Estimates from a network trained on simulations (not first-principles results)

| compound | symmetry | functional | remark | result |
|---|---|---|---|---|
| amorphous Si93Co7 oxide | - | ML-r2SCAN with HSE06's shift | a learned potential made the glass; this method failed a lab check | predicted band gap energy by the Tauc method 5.81 eV |
| LaGeAuSi2 | I-4m2 | ML-DFT (r2SCAN) | - | intraband plasma frequency 4.31 eV |
| Ge0.38Ta0.31Hf0.31Ox glass | - | ML-r2SCAN+rVV10 | a learned potential made the glass | formation energy -2.73 eV/atom |
| (10-10) WMo2Ti3Zn surface | P-31m | ML-DFT (r2SCAN) | - | work function Φ 3.74 eV |
| two-layer InGeSe3 slab | - | ML-r2SCAN+rVV10 | this method failed a lab check | energy per unit area required to separate the layers 0.256 J/m² |
| Y2Te3 (yttrium sesquitelluride) | R-3 | ML-DFT (r2SCAN) | - | predicted energy band gap 1.34 eV |
| C8H17B10TiO | P2_1 | ML-r2SCAN+rVV10 | - | predicted energy band gap 1.37 eV |
| ordered Ba0.5Sr0.5TiO3 | Fm-3m | ML-hybrid DFT (HSE06) | without LO-TO splitting | highest phonon wavenumber at q = 0 (without LO–TO splitting) 776 cm-1 |